Predictions of a model fitted to DFT for materials that may not exist (not first-principles results).

[ML-r2SCAN+rVV10] a-Ge₁₇Sb₁₇Te₄₈Se₁₈ (remark: a learned potential made the glass): dens. = 5.37 g/cm3
[ML-RPBE] Nb2Cu2B (C2/m), (20-1) surface: RPBE adsorption energy of H = -0.68 eV
[ML-r2SCAN with HSE06 band edges] GaInP2 (I-4), P on Ga's site (remark: further charges may be stable): acceptor level (1−/0) above Ev = 1.77 eV
[ML-r2SCAN+rVV10] a-Ga₂₈As₃₀S₄₂ (remark: a learned potential made the glass): formation energy E_f = -0.39 eV atom⁻¹
[ML-r2SCAN+rVV10] C9H6N2OSe2 (P-1): electron effective mass m* = 3.8 m₀
[ML-r²SCAN] Hf₄SbN₄ (Fm3̄m): predicted bandgap = 0.00 eV
[ML-HSE06 on a learned potential's paths] HfSn₂S₄ (Pnma), Hf vacancy hopping, ion charge: 3, path: the easiest: migration barrier Em = 1.38 eV
[ML-r2SCAN+rVV10 with HSE06 band edges] W₂C(010)/cubic HfO₂(111) stack, fit 2 (remark: this method failed a lab check): n-type Schottky barrier = 1.70 eV
[ML-r2SCAN+rVV10] ML TiS₃ in contact with Al(110): unrelaxed work of separation W_sep = 2.09 J m-2
[ML-r2SCAN+U] Ra₃NiTa₂O₉ (P3̄m1): electron effective mass m* = 1.53 m₀
[ML-r2SCAN+rVV10 with HSE06 band edges] Im-3m W(111) on Pn-3m Cu2O(111) (remark: this method failed a lab check): n-type Schottky barrier = 0.81 eV
[ML-r²SCAN] BaMg3In (P21/m): heat of formation = -0.21 eV atom⁻¹
[ML-HSE06] SiS₂ (P2₁/c), B replacing Si (remark: further charges may be stable): acceptor level (1−/0) above Ev = 1.08 eV
[ML-r²SCAN] AgSc (Pnma), (101) slab: workfunction = 3.45 eV
[ML-r²SCAN] Li6La4Ga6Ag3Bi (R3m): bulk modulus = 53 GPa
[ML-r2SCAN+rVV10] a-Ge₁₀Te₄₉Se₄₁ (remark: a learned potential made the glass): formation energy E_f = 0.02 eV atom⁻¹
[ML-r²SCAN] YZr5In2S (R3): Drude plasma energy ħΩ_p = 2.02 eV
[ML-HSE06] La₆C₂I₇ (C2/m): predicted bandgap = 0.00 eV
[ML-r²SCAN] Nb₅Pd₄P₄ (I4/m): electron-phonon resistivity at 300 K = 73 μΩ·cm
[ML-r²SCAN] Nb₃WTe₂S₆ (Imm2): bulk modulus = 40.2 GPa
[ML-r²SCAN] Tb₄BiSe₂ (Cmcm): bulk modulus = 72 GPa
[ML-r²SCAN] Al₃V₉Fe₃Ge₈Au₉ (P6̄m2): predicted bandgap = 0.00 eV
[ML-HSE06] BaBi2B4O10 (P21/c), N on O's site (remark: further charges may be stable): donor level (0/1+) above Ev = 0.49 eV
[ML-r2SCAN+rVV10 with HSE06 band edges] Fm-3m Au(110) on I41/a SrWO4(112) (remark: this method failed a lab check): n-type Schottky barrier = 2.25 eV